Estimates, from a fitted model

yeah Sr$_2$InCl$_7$ has an ML-estimated refractive index of 1.73